| Compound | Space group | Case | Theory | Remark | Result |
|---|---|---|---|---|---|
| monoclinic sodium platinum titanium oxide (Na4Pt3TiO8) | C2/m, monoclinic | O vacancy, optimal growth conditions for forming the defect | ML-r2SCAN with HSE06 band edges | further charges may be stable | midgap formation energy 1.47 eV |
| tetragonal silver gallium phosphide (Ag3Ga2P3) | P-4m2, tetragonal | (001) facet | ML-r2SCAN meta-GGA | - | specific surface energy 0.56 J/m2 |
| monoclinic barium palladium phosphide (Ba4PdP) | C2/m, monoclinic | - | ML-r2SCAN+rVV10 | - | bulk modulus B0 12.4 GPa |
| P-421c Pd4Se(001) on I-4 ZnGa2S4(100) | - | - | ML-r2SCAN+rVV10 with HSE06 band edges | this method failed a lab check | Schottky barrier to the conduction band 1.86 eV |
| triclinic BiNbO4 | - | Sb interstitial | an ML model of the study of a defect (r2SCAN, against HSE06's band edges) | further charges may be stable | defect formation energy at mid-gap under the most favorable growth conditions 1.95 eV |
| film of Ru (0001) on YOF (0001) | - | - | ML-r2SCAN+rVV10 | this method failed a lab check | separation work 0.60 J/m2 |
| film of Cr (110) on HfSiO4 (100) | - | - | ML-r2SCAN+rVV10 with HSE06 band edges | - | Schottky barrier to the conduction band 2.50 eV |
| orthorhombic tantalum tungsten silicide (TaW2Si) | Cmcm, orthorhombic | (010) facet | ML-DFT (PBEsol) | - | E_vac − EF 4.80 eV |
| solid solution of phosphorus in aluminum at a temperature of 450 K | - | - | ML-r2SCAN meta-GGA | - | intergranular segregation free energy -0.61 eV |
| amorphous Si33H25N35C7 at 2.725 g/cm³ | - | - | ML-r2SCAN+rVV10 | a learned potential made the glass | energy of formation ΔEf -0.65 eV/atom |
| Rb2TiW3O12 | R-3m | (10-14) surface | ML-r2SCAN meta-GGA | - | specific surface energy 0.82 J/m2 |
| PbTiO3/BaxPb1−xHfO3 (x = 0.5) heterostructure on NaSbO3(001) | - | - | an ML model of a dielectric-dependent hybrid + spin-orbit coupling | this method failed a lab check | valence band offset Ev(first layer) − Ev(second layer) 0.56 eV |
| orthorhombic sodium potassium lanthanum arsenide (Na2KLaAs2) | Ibam, orthorhombic | - | ML-r2SCAN+rVV10 | - | effective mass (holes) 1.04 m0 |
| a-SiLaOxNy (Si:La = 52:48, O:N = 67:33) | - | - | an ML model of a learned potential | - | mass density 4.79 g/cc |
| IrGe on AlGaN2(000-1) | - | - | ML-r2SCAN with HSE06 band edges | this method failed a lab check | Schottky barrier to the conduction band 2.01 eV |
| Ag (100)/CdSiAs2 (110) | - | - | ML-r2SCAN+rVV10 with HSE06 band edges | this method failed a lab check | Schottky barrier to the conduction band 0.78 eV |